{"compound": "Ga₀.₃₅Al₀.₀₇Te₀.₁₂Se₀.₄₆ glass", "method": "ML-r2SCAN+D3", "remark": "a learned potential made the glass", "formation energy per atom (ΔEf) [eV atom⁻¹]": -0.57}
{"compound": "PtPbS₃(110) surface", "space_group": "#62", "method": "ML-RPBE", "energy of adsorption of CH₃ (GGA-RPBE) [eV]": 0.91}
{"compound": "amorphous La25Sn2As73", "method": "ML-r2SCAN+rVV10", "remark": "a learned potential made the glass", "tensile modulus [GPa]": 45.9}
{"compound": "amorphous B47N36H17 at 2.595 g/cm³", "method": "ML-r²SCAN", "remark": "a learned potential made the glass", "dielectric constant κ (static)": 8.0}
{"compound": "ZnMgK₂F₆", "space_group": "#6", "method": "ML-r²SCAN", "hole effective mass [m0]": 3.4}
{"compound": "single-layer GaS on a TaSe₂ electrode", "method": "ML-r2SCAN+rVV10 with HSE06 band edges", "remark": "this method failed a lab check", "Schottky barrier to the conduction band [eV]": 1.95}
{"compound": "CoBa₂F₆", "space_group": "#139", "method": "ML-r2SCAN+U", "elastic shear modulus [GPa]": 30.7}
{"compound": "β-Ga₁.₇₅In₀.₂₅O₃/β-AlGa₀.₅In₀.₅O₃ heterojunction on a (2̄01) β-Al₁.₂₅Ga₀.₇₅O₃ substrate", "method": "an ML model of a dielectric-dependent hybrid + spin-orbit coupling", "remark": "this method failed a lab check", "conduction-band offset (β-AlIn₀.₅Ga₀.₅O₃ minus β-In₀.₂₅Ga₁.₇₅O₃) [eV]": 0.29}
{"compound": "Al₂TiB₆(112̄1) surface", "space_group": "#191", "method": "ML-r²SCAN", "work function [eV]": 4.44}
{"compound": "AlCr₂MoN₂", "space_group": "#38", "method": "ML-GGA-PBEsol", "predicted VBM–CBM gap [eV]": 0.00}
{"compound": "amorphous In55Zn28Hf10Sn7 oxide", "method": "ML-r²SCAN", "remark": "a learned potential made the glass", "dielectric constant κ (static)": 16.2}
{"compound": "BeAu/AlGaN₂(0001̄) metal-semiconductor junction", "method": "ML-r2SCAN with HSE06 band edges", "remark": "this method failed a lab check", "Schottky barrier to the conduction band [eV]": 2.15}
{"compound": "Sr3LaWN5", "space_group": "P2/c", "system": "neutral N vacancy, N-rich", "method": "ML-r²SCAN", "formation energy E_f [eV]": 2.91}
{"compound": "K₂S₂(201̄) surface", "space_group": "#12", "system": "from the bulk band edges", "method": "ML-HSE06", "ionization energy [eV]": 3.70}
{"compound": "Pr₄Si₂O₇Se₃", "space_group": "#141", "method": "ML-r²SCAN", "static dielectric constant κ": 18.1}
{"compound": "In₀.₁₁Sb₀.₅₁S₀.₃₈ glass", "method": "ML-r2SCAN with HSE06's shift", "remark": "a learned potential made the glass; this method failed a lab check", "predicted optical band gap (Tauc) [eV]": 0.43}